Predictions of a model fitted to DFT for known or invented materials (not simulated directly):

According to ML-r2SCAN meta-GGA, the neutral nitrogen vacancy (VN) in ZnIn$_{26}$N$_{27}$ [No. 216] (N-rich limit) has a formation energy of -0.19 eV.

According to ML-r2SCAN meta-GGA, a ScNi$_2$Ga/Si(110) Schottky contact has an energy per unit interface area of -0.07 J m-2.

According to an ML model of a dielectric-dependent hybrid + SOC, a PbZr$_x$Hf$_{1-x}$O$_3$ (x = 0.25)/PbHfO$_3$ heterostructure, pseudomorphic on PbHf$_{0.75}$Sn$_{0.25}$O$_3$(001) (remark: this method failed a lab check) has a valence band offset (PbZr$_{0.25}$Hf$_{0.75}$O$_3$ relative to PbHfO$_3$) of 0.00 eV.

According to ML-r2SCAN meta-GGA, the (10-10) surface of Lu5Ni19B6 [P6/mmm] has an E$_{ads}$ of CO (r2SCAN) of -2.32 eV.

According to ML-r2SCAN meta-GGA, a (100)-oriented CsLi$_4$Hf$_2$Be$_2$B$_3$Se$_{13}$ surface [No. 2] has an ionization potential (IP) of 5.12 eV.

According to ML-r2SCAN+rVV10, non-crystalline B$_{47}$H$_{22}$Si$_{31}$ (2.349 g/cm3) (remark: a learned potential made the glass) has a ΔE$_{form}$ of 0.21 eV per atom.

At the ML-r2SCAN with HSE06 band edges level, a PdH/F-terminated diamond(110) Schottky contact (remark: this method failed a lab check) shows a φ$_{Bn}$ of 1.16 eV.

At the ML-r2SCAN meta-GGA level, K3GaTe3 [P21/c] shows a κ$_L$ (avg., isotopically pure, 300 K, r2SCAN-BTE) of 0.34 W/(m·K).

According to ML-r2SCAN+rVV10, non-crystalline Ge$_{25}$Sb$_{23}$Si$_{35}$S$_{17}$ (remark: a learned potential made the glass) has a density ρ of 4.19 g cm⁻³.

According to ML-r2SCAN meta-GGA, Cr3Pd on amorphous HfO2 with 2 O/nm² between them (remark: a learned potential made the glass; this method failed a lab check) has an eWF of 4.26 eV.

According to ML-r2SCAN meta-GGA, a pair of Fe_Au and Au_Fe antisite defects in Fe$_4$RhAu [No. 216] (charge: 0) has a defect formation energy E$_{form}$ of a closely spaced antisite pair of 0.21 eV.

At the ML-r2SCAN+rVV10 level, a monoclinic Ir$_4$Si$_5$(001)/normal spinel MgIn$_2$S$_4$(100) stack (remark: this method failed a lab check) shows an interfacial work of separation of 1.64 J m-2.

At the ML-HSE06 hybrid DFT level, Sr$_3$CrO$_6$ [No. 12] shows a predicted band gap E$_g$ of 1.53 eV.

At the ML-HSE06 + SOC level, a Si$_{1-x}$Ge$_x$ (x = 0.5625)/Si$_{1-x}$Ge$_x$ (x = 0.53125) heterostructure, pseudomorphic on Si(110) (remark: this method failed a lab check) shows a valence band offset (Si$_{0.4375}$Ge$_{0.5625}$ relative to Si$_{0.46875}$Ge$_{0.53125}$) of 0.04 eV.

According to ML-r2SCAN meta-GGA, Hg4Ti8N7 [P-3m1] has a predicted band gap E$_g$ of 0.00 eV.

According to ML-r2SCAN meta-GGA, Ca2Hg4GaAl3N8 [P-3m1] has a predicted band gap E$_g$ of 0.61 eV.